Q: What does ML-r²SCAN give for Sn2Mg5La (space group No. 71)?
A: The free-carrier plasma frequency is 3.3 eV.

Q: What does ML-r²SCAN give for a-In2O3-Ga2O3-P2O5 (22 mol% Ga2O3 and 6 mol% P2O5, balance In2O3) (remark: a learned potential made the glass)?
A: The DC dielectric constant is 15.

Task: estimate the ML-r2SCAN+rVV10 result for amorphous MgO-doped TiO2 (10 mol% MgO) (remark: a learned potential made the glass).
Answer: Young's modulus (Y) 124 GPa

Q: What does ML-r²SCAN give for a (0001)-oriented RhTa8 surface (space group No. 148)?
A: The surface energy σ is 2.8 J m-2.

Task: estimate the ML-r²SCAN result for CuSmSb2 (space group No. 129).
Answer: ρ(300 K) 22 μΩ cm

Q: What does ML-HSE06 give for F_i in ThLuO3F (space group No. 166) (remark: further charges may be stable)?
A: The charge-state transition level (1+/0) referenced to the VBM is 0.5 eV.

Task: estimate the ML model of a dielectric-dependent hybrid+SOC result for the β-Al1.25In0.25Ga0.5O3/β-Al1.5In0.25Ga0.25O3 heterojunction grown on β-Al0.75Ga1.25O3(010) (remark: this method failed a lab check).
Answer: conduction-band edge of the second layer above that of the first layer 0.2 eV

Task: estimate the ML-r2SCAN+rVV10 with HSE06 band edges result for the olivine-type Mg2SiO4(100)–CuAu(101) interface.
Answer: n-SBH 3.8 eV